Machine-learning estimates, not calculations

estimated r2SCAN+rVV10 gives Cc Cu2GeSe3(010) on top of Fm-3m SnTe(110) an interfacial work of separation of 0.42 J/m2.

estimated r2SCAN+rVV10 predicts that P63/mmc V2GaC(0001) on Fm-3m Cs2PbCl6(100) (remark: this method failed a lab check: work of separation) has an interfacial work of separation of 0.77 J/m2.

estimated r2SCAN+rVV10 predicts that Pm-3m ZrRu(100) on P63/mmc Tc(10-10) has an interfacial work of separation of 4.6 J/m2.

estimated r2SCAN+rVV10 predicts that Fm-3m TiC(100) on top of Pnma Ca2Sn(100) (remark: this method failed a lab check: work of separation) has an interfacial work of separation of 1.01 J/m2.

estimated r2SCAN+rVV10 predicts that P6_3/mmc ZrNi3(0001) on top of R-3 ZnTiO3(0001) (remark: this method failed a lab check: work of separation) has an interfacial work of separation of 2.71 J/m2.

estimated r2SCAN+rVV10 gives Pnnm Zr2Se(010) on top of P3_121 Te(10-10) (remark: this method failed a lab check: work of separation) an interfacial work of separation of 2.43 J/m2.

estimated r2SCAN+rVV10 predicts that R-3c IrF3(01-12) on top of R-3c GaF3(01-12) has an interfacial work of separation of 2.19 J/m2.

estimated r2SCAN+rVV10 gives I-42m V3S(110) on top of P-3m1 TiSe2(0001) an interfacial work of separation of 1.63 J/m2.

estimated r2SCAN+rVV10 predicts that the Ce(001)/HfC(001) interface (remark: this method has passed no lab check, and failed one on pairs that react) has an interfacial work of separation of 2.58 J/m2.

estimated r2SCAN+rVV10 gives Fm-3m Co2MnSi(110) on top of Cc Cu2SiSe3(010) (remark: this method failed a lab check: work of separation) an interfacial work of separation of 1.94 J/m2.

estimated r2SCAN+rVV10 predicts that Cmcm LaRh(010) on top of Pm-3m ThTe(110) has an interfacial work of separation of 1.41 J/m2.

estimated r2SCAN+rVV10 gives Pm-3m YPt3(100) on top of Pm-3n Nb3Pt(100) an interfacial work of separation of 5.31 J/m2.

estimated r2SCAN+rVV10 predicts that P-6m2 MoP(0001) on P63/mmc Zn(0001) has an interfacial work of separation of 3.57 J/m2.

estimated r2SCAN+rVV10 gives Fd-3m LiGa(100) on top of Pnma TiB(001) an interfacial work of separation of 3.07 J/m2.

estimated r2SCAN+rVV10 predicts that P42/mnm ZnF2(101) on F-43m BAs(111)A has an interfacial work of separation of 0.61 J/m2.

estimated r2SCAN+rVV10 predicts that F-43m AlP(110) on I41/amd ScVO4(101) has an interfacial work of separation of 0.94 J/m2.

estimated r2SCAN+rVV10 predicts that P6_322 Ni3N(0001) on top of P-3m1 HfTe2(0001) has an interfacial work of separation of 1.41 J/m2.

estimated r2SCAN+rVV10 predicts that Pbcn Mo2C(010) on P63/mmc Tc(10-10) has an interfacial work of separation of 4.99 J/m2.

estimated r2SCAN+rVV10 gives P6_3/mmc K3Bi(0001) on top of Fm-3m CsF(110) an interfacial work of separation of 0.45 J/m2.

estimated r2SCAN+rVV10 predicts that Fm-3m Pd(110) on top of P-3m1 PdTe2(0001) has an interfacial work of separation of 2.47 J/m2.

estimated r2SCAN+rVV10 gives P4/mbm Hf3Ge2(100) on P-6m2 WN(0001) an interfacial work of separation of 4.41 J/m2.

estimated r2SCAN+rVV10 gives Cmcm ScGe(010) on P6/mmm LaCu2(0001) an interfacial work of separation of 2.34 J/m2.

estimated r2SCAN+rVV10 predicts that Pm-3m YPt3(110) on top of I4_1/a BaAu2O4(110) (remark: this method failed a lab check: work of separation) has an interfacial work of separation of 2.44 J/m2.

estimated r2SCAN+rVV10 predicts that Pnma Ni2Si(101) on Cmcm CrB(010) has an interfacial work of separation of 4.54 J/m2.